# Neural-network predictions for possibly hypothetical materials

crystal & symmetry & method & electronic contribution to the dielectric constant \\
\hline
orthorhombic SnNa$_{2}$BaS$_{4}$ & #20 & ML-r2SCAN and r2SCAN+rVV10 & 4.35 \\